Neural-network predictions for known or invented materials

ML-r2SCAN+U+rVV10 run on Cs3NaMnCl6 in R-3c finished: average electron effective mass = 8.7 mₑ
ML-r2SCAN+rVV10 run on CsAcSnS4 in P21/m finished: average electron effective mass = 0.75 mₑ
ML-r2SCAN+U run on RaMn2F6 in P-1 finished: average electron effective mass = 0.51 mₑ
ML-r2SCAN+U run on Ra3Mn2RuO9 in R3m finished: average electron effective mass = 16.9 mₑ
ML-r2SCAN+rVV10 run on C2H10ClN2O2P in P21 finished: average electron effective mass = 1.49 mₑ
ML-r2SCAN+rVV10 run on C16H13IN2S in P-1 finished: average electron effective mass = 6.1 mₑ
ML-r2SCAN+U run on As3O5 in P2/c finished: average electron effective mass = 1.70 mₑ
ML-r2SCAN run on Rb2LiGaF6 in R-3m finished: average electron effective mass = 0.57 mₑ
ML-r2SCAN+rVV10 run on Rb3Ca2MgCl9 in P-3m1 finished: average electron effective mass = 0.43 mₑ
ML-r2SCAN+rVV10 run on Tl2SeI4 in I4/mmm finished: average electron effective mass = 0.36 mₑ
ML-r2SCAN run on NdTeF in P4/nmm finished: average electron effective mass = 0.36 mₑ
ML-r2SCAN run on CuAuS in Cmme finished: average electron effective mass = 0.35 mₑ